Estimates from a network trained on simulations for possibly hypothetical materials

| Compound | Theory | Remark | ΦBn [eV] |
|---|---|---|---|
| TiN(100) [Fm-3m] on Pr2O2S(0001) [P-3m1] | ML-r2SCAN+rVV10 with HSE06 band edges | this method failed a lab check; 4f levels left out | 0.7 |
| Pb(100) [Fm-3m] on Bi2O2Se(103) [I4/mmm] | ML-r2SCAN+rVV10 with HSE06 band edges | this method failed a lab check | -0.5 |
| P-6m2 WN(10-10) on C2/m AlNbO4(001) | ML-r2SCAN+rVV10 with HSE06 band edges | this method failed a lab check | 1.1 |
| LuMg(110) [Pm-3m] on Sb2S3(100) [Pnma] | ML-r2SCAN+rVV10 with HSE06 band edges | this method failed a lab check | 0.6 |
| Ni3P(100) [I-4] on Bi2O2Te(103) [I4/mmm] | ML-r2SCAN+rVV10 with HSE06 band edges | this method failed a lab check | -0.3 |
| Pt2Si(100) [I4/mmm] on SnO2(110) [P42/mnm] | ML-r2SCAN+rVV10 with HSE06 band edges | this method failed a lab check | -0.1 |
| PdSb2(110) [Pa-3] on Y2Si2O7(010) [C2/m] | ML-r2SCAN+rVV10 with HSE06 band edges | this method failed a lab check | 3.2 |
| MoP(10-10) [P-6m2] on SrS2(100) [I4/mcm] | ML-r2SCAN+rVV10 with HSE06 band edges | this method failed a lab check | 1.7 |
| TaAs2(10-1) [C2/m] on ZnCN2(100) [I-42d] | ML-r2SCAN+rVV10 with HSE06 band edges | this method failed a lab check | 3.1 |
| CuTe(001) [Pmmn] on Zn2PN3(100) [Cmc21] | ML-r2SCAN+rVV10 with HSE06 band edges | this method failed a lab check | 3.3 |
| I4/mmm Pt2Si(112) on R-3m KPrTe2(10-14) | ML-r2SCAN+rVV10 with HSE06 band edges | this method failed a lab check; 4f levels left out | 0.7 |
| Fm-3m Pt(111) on P-4m2 HgCdTe2(112) [zincblende (110)] | ML-r2SCAN+rVV10 with HSE06 band edges | this method failed a lab check | -0.3 |
| Ti2AlN(0001) [P63/mmc] on AlAsO4(0001) [P3121] | ML-r2SCAN+rVV10 with HSE06 band edges | this method failed a lab check | 0.7 |
| I4/mcm CuAl2(110) on P63mc CdSe(11-20) | ML-r2SCAN+rVV10 with HSE06 band edges | this method failed a lab check | -0.1 |
| IrSi(101) [Pnma] on CsICl2(01-12) [R-3m] | ML-r2SCAN+rVV10 with HSE06 band edges | this method failed a lab check | 2.0 |
| Ti3InN(110) [Pm-3m] on AlGaN2(010) [Pmc21] [wurtzite (10-10)] | ML-r2SCAN+rVV10 with HSE06 band edges | this method failed a lab check | 1.7 |
| Cu(111) [Fm-3m] on Cu2ZnSiS4(110) [Pmn21] | ML-r2SCAN+rVV10 with HSE06 band edges | this method failed a lab check | 1.5 |
| NbSb2(10-1) [C2/m] on Cs2TeCl6(110) [Fm-3m] | ML-r2SCAN+rVV10 with HSE06 band edges | this method failed a lab check | 1.0 |
| LaGa2(0001) [P6/mmm] on Ga2Te5(121) [I4/m] | ML-r2SCAN+rVV10 with HSE06 band edges | this method failed a lab check | 0.5 |
| Hf(10-10) [P63/mmc] on BaTiO3(100) [P4mm] | ML-r2SCAN+rVV10 with HSE06 band edges | this method failed a lab check | 0.1 |
| Cmcm Fe3Al2Si4(010) on Fm-3m MgO(100) | ML-r2SCAN+rVV10 with HSE06 band edges | this method failed a lab check | 2.2 |
| Nd(0001) [P63/mmc] on CdSe(10-10) [P63mc] | ML-r2SCAN+rVV10 with HSE06 band edges | this method failed a lab check; 4f levels left out | -0.2 |
| Al(100) [Fm-3m] on LiNbO2(0001) [P63/mmc] | ML-r2SCAN+rVV10 with HSE06 band edges | this method failed a lab check | 2.2 |
| Ta3S2(010) [Aem2] on ZrO2(001) [P42/nmc] | ML-r2SCAN+rVV10 with HSE06 band edges | this method failed a lab check | 1.8 |
| Cu(100) [Fm-3m] on ZnTiO3(0001) [R-3] | ML-r2SCAN+rVV10 with HSE06 band edges | this method failed a lab check | 1.5 |
| P6/mmm YCu5(0001) on I41/amd Mg2NF(001) | ML-r2SCAN+rVV10 with HSE06 band edges | this method failed a lab check | 1.4 |
| Hf(0001) [P63/mmc] on B6P(0001) [R-3m], fit 3 | ML-r2SCAN+rVV10 with HSE06 band edges | this method failed a lab check | 1.0 |
| Hf2Si(001) [I4/mcm] on AlGaN2(010) [Pmc21] [wurtzite (10-10)] | ML-r2SCAN+rVV10 with HSE06 band edges | this method failed a lab check | 1.7 |
| Co2FeAl(100) [Fm-3m] on BaO2(001) [I4/mmm] | ML-r2SCAN+rVV10 with HSE06 band edges | this method failed a lab check | 2.9 |
| Pm-3m ErMg(100) on P-1 HfZrO4(101) [baddeleyite (-101)] | ML-r2SCAN+rVV10 with HSE06 band edges | this method failed a lab check; 4f levels left out | 0.6 |
| I4/m Nb5Te4(110) on Fm-3m K2S(111) | ML-r2SCAN+rVV10 with HSE06 band edges | this method failed a lab check | 1.6 |
| Fd-3m Ti2C(110) on P3121 AlAsO4(10-12), fit 2 | ML-r2SCAN+rVV10 with HSE06 band edges | this method failed a lab check | 0.9 |